Machine-learning estimates for known or invented materials (not simulated directly):

compound  symmetry  theory  reflectance (650 nm) [%]
Mn$_{3}$Au$_{4}$Ge  R-3m  ML-r2SCAN  61.6
Y2TaB6  P6/mmm  ML-r2SCAN  43.8
Sc$_{3}$Pd$_{4}$Ga  P4/mmm  ML-r2SCAN  56.9
ErTaSi  P4/nmm  ML-r2SCAN  47.5
Hf$_{2}$Pd$_{9}$Te  P4/mmm  ML-r2SCAN  51.5
Nb$_{14}$Sn$_{28}$Pd$_{3}$Pt$_{3}$  Cmmm  ML-r2SCAN  54.6
AgSb$_{6}$Te$_{3}$Ir$_{6}$Au$_{2}$  I-42d  ML-r2SCAN+rVV10  44.9
MgIrGa$_{2}$  Pmmn  ML-r2SCAN  51.4
Sc2CuSn6  Cmmm  ML-r2SCAN  66.0
Sc$_{2}$CuAg$_{3}$  P4mm  ML-r2SCAN  48.6
ScNi6In  P4/mmm  ML-r2SCAN  66.7
Ta$_{7}$Cu  R-3m  ML-r2SCAN  64.3
Mg$_{3}$Au$_{2}$Ga$_{3}$  Cmcm  ML-r2SCAN  67.9
BaCu$_{9}$Pt$_{2}$  I4$_{1}$/amd  ML-r2SCAN  61.7
ScCu4Ru5  P4/mmm  ML-r2SCAN  68.4
Y5Sc15Te4S16  P-3m1  ML-r2SCAN  54.1